Machine-learning estimates, not calculations

## germanium, Pd occupying one Ge site immediately neighbouring P occupying one Ge site
surrogate HSE06 results
remark: shallow levels aren't counted
transition level above valence band (+1/0): 0.2 eV